formula  symmetry  theory  product of electrical resistivity ρ and carrier mean free path λ [×10⁻¹⁶ Ω m²]
Y2Mn2Zn  C2/c  ML-r2SCAN  32.1
tetragonal Cs4 Mg2 Mn3 S4 Se8 V1  P-4m2, No. 115  ML-r²SCAN+rVV10  147
Ba2MgSc2VGa4Ag6  P-6m2  ML-r2SCAN  30.7
LaSn2Sb  P4/mmm  ML-r²SCAN+rVV10  10.2
trigonal Co1 Fe1 Sb2  P-3m1, No. 164  ML-r2SCAN  20.6
orthorhombic Pt4 Ti3  P21212, No. 18  ML-r2SCAN  24.5
rhombohedral Fe7 Th2  R-3m, No. 166  ML-r2SCAN  18.6
tetragonal Ge3 Mg2 Si3 Sr6 Zn4  P4/mbm, No. 127  ML-r²SCAN+rVV10  58.0
orthorhombic Bi1 Ru3  Pmm2, No. 25  ML-r2SCAN  11.3
triclinic Al2 Fe4 Y3  P-1, No. 2  ML-r2SCAN  27.8
tetragonal Ga2 In9 Sr1  I41/amd, No. 141  ML-r2SCAN  17.6
hexagonal Hf6 Nb9 Pd4 Sn2  P-62m, No. 189  ML-r2SCAN  20.3
cubic Cr1 Ni2 V1  F-43m, No. 216  ML-r2SCAN  10.9
tetragonal Ag8 Cu4 Sr1  I4/mmm, No. 139  ML-r2SCAN  14.0
tetragonal Au1 La1 Sb1  I41md, No. 109  ML-r²SCAN+rVV10  35.0
monoclinic B5 C2 In3 La6 Sc4  P2/m, No. 10  ML-r2SCAN  33.5
monoclinic Ge1 O3 P2 Sc6  C2/m, No. 12  ML-r2SCAN  22.1
trigonal O1 P1 Ti6  P-3, No. 147  ML-r2SCAN  26.4
orthorhombic C9 Ni10 Zn5  Cmcm, No. 63  ML-r2SCAN  25.6
MgHf2Mn4Zn  R3m  ML-r2SCAN  29.5
cubic Al10 Bi1 Ga5  Im-3m, No. 229  ML-r2SCAN  9.9
Zn3Ni12Ge2C  C2/m  ML-r2SCAN  17.2
trigonal N1 O3 Si4 Ti8  P-3m1, No. 164  ML-r2SCAN  15.0
orthorhombic As4 Pd2 Ti1 Zr1  Fmm2, No. 42  ML-r2SCAN  22.3
orthorhombic Au1 Ga2 Hf1  Cmcm, No. 63  ML-r2SCAN  18.9
tetragonal Ag1 Mg2 Zr1  P42nm, No. 102  ML-r2SCAN  15.2
monoclinic Ti7 Y3 Zn4  C2/m, No. 12  ML-r2SCAN  34.4
tetragonal Au2 Ba2 Ca1  P4/mbm, No. 127  ML-r2SCAN  27.9
cubic Pt1 Rh1 Sn1 Y1  F-43m, No. 216  ML-r2SCAN  10.6
hexagonal In1 Mn1 Ti1  P63/mmc, No. 194  ML-r2SCAN  16.1
cubic Al1 Fe4 Mg1  F-43m, No. 216  ML-r2SCAN  13.2
tetragonal Pd2 Pt5 Zn1  I4/mmm, No. 139  ML-r2SCAN  9.5